crystal	space group	system	method	energy cost of swapping two nearby atoms [eV]
AuCuIn₂S₄	No. 82	Au_Cu + Cu_Au antisite pair, charge: 0	ML-r2SCAN	0.09
Sc₂MnP₃	No. 12	Sc_Mn + Mn_Sc antisite pair, charge: 0	ML-r2SCAN	0.54
RhTe₂	No. 14	Te_Rh + Rh_Te antisite pair, charge: 0	ML-r2SCAN	3.74
Dy₂ZnB₈O₁₆	No. 14	Zn_Dy + Dy_Zn antisite pair, charge: 0	ML-r2SCAN	1.99
Sc4AlSi2Mo	I4mm	Al and Sc on each other's sites, charge: 0	ML-r2SCAN	0.83
CaYSi₂	No. 38	Si_Ca + Ca_Si antisite pair, charge: 0	ML-r2SCAN	4.30
ordered Cs₀.₇₅K₀.₂₅SnP	No. 186	P_Sn + Sn_P antisite pair, charge: 0	ML-r2SCAN+rVV10	0.78
C₁₅H₃₀O₄	No. 1	C_H + H_C antisite pair, charge: 0	ML-r2SCAN	0.85
Rb₂CN₂	No. 12	Rb_C + C_Rb antisite pair, charge: 0	ML-r2SCAN	4.24
KBe₂ScF₈	No. 12	Be_K + K_Be antisite pair, charge: 0	ML-r2SCAN	3.73
VAl₅	No. 182	Al–V antisite pair, charge: 0	ML-r2SCAN	1.45
Ag2Ru2O7	I4/mmm	Ru and Ag on each other's sites, charge: 0	ML-r2SCAN	1.99
V2AsC	P63/mmc	As and V on each other's sites, charge: 0	ML-r2SCAN	6.57
Sc₂SnS	No. 63	Sc_Sn + Sn_Sc antisite pair, charge: 0	ML-r2SCAN	3.67
Zr2InAs	P63/mmc	In and Zr on each other's sites, charge: 0	ML-r2SCAN	3.03
Sr₃Ga₂As₄	No. 15	Ga_Sr + Sr_Ga antisite pair, charge: 0	ML-r2SCAN+rVV10	3.03